Machine-learning estimates, not calculations

Within ML-estimated r2SCAN+rVV10, I4/m Ti5Te4(110) on Imma MgB7(011) (remark: this method failed a lab check: work of separation) is found to have a work of separation of 1.58 J/m².
Within ML-estimated r2SCAN+rVV10, C2 Ni₅Ge₃(100) grown on Pm3̄m HfRu(100) is found to have a work of separation of 4.86 J/m².
Within ML-estimated r2SCAN+rVV10, P6₃/mmc La(0001) grown on Pnma Ca₂Ge(001) (remark: this method failed a lab check: work of separation) is found to have a work of separation of 1.29 J/m².
Cmcm Pd3S(110) on I-42d AgGaSe2(101) was studied in ML-estimated r2SCAN+rVV10 (remark: this method failed a lab check: work of separation), where its work of separation equals 1.53 J/m².
Within ML-estimated r2SCAN+rVV10, P6₃/mcm Zr₅Al₃C(0001) grown on P6₃/mcm Y₅Ge₃(0001) is found to have a work of separation of 3.56 J/m².
Fm3̄m Ir(110) grown on Im3̄m Na(100) was studied in ML-estimated r2SCAN+rVV10, where its work of separation equals 2.13 J/m².
Cmc2₁ K₂Se₃(100) grown on P2₁/c As₂Se₃(010) was studied in ML-estimated r2SCAN+rVV10, where its work of separation equals 0.29 J/m².
P4̄m2 InGaSb₂(100) [zincblende (110)] grown on R3̄m KLaO₂(0001) was studied in ML-estimated r2SCAN+rVV10, where its work of separation equals 0.31 J/m².
Pm-3m FeCo(110) on P4/mmm NbRu(110) was studied in ML-estimated r2SCAN+rVV10, where its work of separation equals 4.85 J/m².
Within ML-estimated r2SCAN+rVV10, Fd3̄m LaPt₂(110) grown on Pm3̄m KMgF₃(110) (remark: this method failed a lab check: work of separation) is found to have a work of separation of 0.96 J/m².
Ama2 Sr2GeSe4(100) on F-43m LuNiSb(110) was studied in ML-estimated r2SCAN+rVV10, where its work of separation equals 1.47 J/m².
Within ML-estimated r2SCAN+rVV10, Pm3̄m LiTl(110) grown on I4/mmm Gd₂BiO₂(001) is found to have a work of separation of 1.37 J/m².
Within ML-estimated r2SCAN+rVV10, P6₃/mmc Tm(101̄1) grown on Pm3̄m TiRu(100) is found to have a work of separation of 4.13 J/m².
P6₃/mmc Tc(0001) grown on P6₃/mmc Co(0001) was studied in ML-estimated r2SCAN+rVV10, where its work of separation equals 4.65 J/m².
Ni(001)/YAlO₃(100) was studied in ML-estimated r2SCAN+rVV10 (remark: this method failed a lab check: a work of adhesion's change between two substrates), where its work of separation equals 1.81 J/m².
Within ML-estimated r2SCAN+rVV10, Cmcm ScGe₂(010) grown on Fm3̄m KCl(110) (remark: this method failed a lab check: work of separation) is found to have a work of separation of 0.37 J/m².
Within ML-estimated r2SCAN+rVV10, Hf(0001)/MoC(101̄1) (remark: this method has passed no lab check, and failed one on pairs that react) is found to have a work of separation of 4.57 J/m².
Within ML-estimated r2SCAN+rVV10, P4₂/n Zr₃Si(100) grown on Cm InGa₃N₄(010) [wurtzite (11-20)] (remark: this method failed a lab check: work of separation) is found to have a work of separation of 3.51 J/m².
Within ML-estimated r2SCAN+rVV10, Pm3̄m NbRh₃(110) grown on I4/mcm TiSb₂(101) is found to have a work of separation of 3.64 J/m².
Within ML-estimated r2SCAN+rVV10, CuPd(110)/HfSiO₄(100) (remark: this method failed a lab check: a work of adhesion's change between two substrates) is found to have a work of separation of 1.02 J/m².
Within ML-estimated r2SCAN+rVV10, Fm3̄m LaH₂(111) grown on P2₁/m TaS₃(102̄) is found to have a work of separation of 1.72 J/m².
Fm-3m La(100) on P42/mnm MoO2(100) was studied in ML-estimated r2SCAN+rVV10, where its work of separation equals 3.31 J/m².
Within ML-estimated r2SCAN+rVV10, Fm-3m TiC(100) on P4/mmm BaNb7O9(001) is found to have a work of separation of 2.36 J/m².
Cmcm CaTi2O4(010) on Pmn21 Cu2ZnSiS4(110) was studied in ML-estimated r2SCAN+rVV10 (remark: this method failed a lab check: work of separation), where its work of separation equals 1.31 J/m².
Cmcm V₂B₃(010) grown on P4/nmm SrHCl(001) was studied in ML-estimated r2SCAN+rVV10 (remark: this method failed a lab check: work of separation), where its work of separation equals 0.87 J/m².
Cd(0001)/Ta-ended Ta₂B(001) was studied in ML-estimated r2SCAN+rVV10 (remark: this method has passed no lab check, and failed one on pairs that react), where its work of separation equals 2.6 J/m².
P6̄m2 ZrTe(101̄0) grown on P4/mmm TiAl(001) was studied in ML-estimated r2SCAN+rVV10, where its work of separation equals 2.31 J/m².
Pm-3m TmMg(110) on Pnma Sb2S3(101) was studied in ML-estimated r2SCAN+rVV10 (remark: this method failed a lab check: work of separation), where its work of separation equals 2.66 J/m².
P6₃/mmc Er(0001) grown on P3̄m1 SrMg₂N₂(101̄1) was studied in ML-estimated r2SCAN+rVV10 (remark: this method failed a lab check: work of separation), where its work of separation equals 1.54 J/m².
Ru(0001)/Ta-ended Ta₂B(001) was studied in ML-estimated r2SCAN+rVV10 (remark: this method has passed no lab check, and failed one on pairs that react), where its work of separation equals 5.88 J/m².
Within ML-estimated r2SCAN+rVV10, I4/mcm CuAl₂(110) grown on P3̄m1 CaO₂H₂(0001) (remark: this method failed a lab check: work of separation) is found to have a work of separation of 0.77 J/m².
Within ML-estimated r2SCAN+rVV10, P6̄m2 WN(101̄0) grown on Pnma SnS(100) (remark: this method failed a lab check: work of separation) is found to have a work of separation of 0.6 J/m².